Output of a DFT surrogate:

With ML-r²SCAN, we obtain for the (0001) facet of IrFe3Ta2 in P63/mmc a surface energy σ of 2.8 J/m². Calculations on a film of crystalline Ir3Hf on amorphous HfSiO4, with 2 interfacial O atoms per nm² with ML-r²SCAN (remark: a learned potential made the glass) yield an ideal work of separation with unrelaxed surfaces of 2.2 J/m². With an ML model of a dielectric-dependent hybrid + spin-orbit coupling, we obtain for a β-In0.5Al1.5O3/β-Ga1.75In0.25O3 heterostructure, strained to β-Al0.25In0.25Ga1.5O3 (001) (remark: this method failed a lab check) a conduction band offset (second layer relative to the first layer) of -0.9 eV. Calculations on the (001) facet of Pt4Mn in P2/m with ML-RPBE yield a RPBE adsorption energy of N of 0.8 eV. Calculations on Sc17Au3La5 in I4mm with ML-r²SCAN yield an incompressibility of 52 GPa. With ML-r²SCAN, we obtain for a neutral S-site vacancy in HfCu2CaS4 in P2/m (S-rich conditions) an E_form of 3.2 eV. With ML-HSE, we obtain for Li at the Ca position in perovskite calcium metastannate (remark: further charges may be stable) a (0/−) charge transition level above the VBM of 0.8 eV. With ML-r²SCAN with HSE06's shift, we obtain for 82.4TiO2·17.6Ta2O5 glass (remark: a learned potential made the glass; this method failed a lab check) a predicted Tauc gap of 4.1 eV. Calculations on Ir7Mo2Re8Mg in I4/m with ML-r²SCAN yield a predicted energy band gap of 0.0 eV. Calculations on In7Rh2Ca in I4/mmm with ML-r²SCAN yield a ΔHf of -0.4 eV/atom. Calculations on 34.1Sc2O3·51.9SiO2·10.4La2O3·3.7Y2O3 glass with ML-r²SCAN (remark: a learned potential made the glass) yield a predicted band gap including tail states of 4.3 eV. With an ML model of the study of a defect (r²SCAN, against HSE06's band edges), we obtain for Ni on Ti's site in ZnInAlTiN4 in Pc (remark: further charges may be stable) a mid-gap defect formation energy in the most favourable chemical-potential limit of 3.4 eV.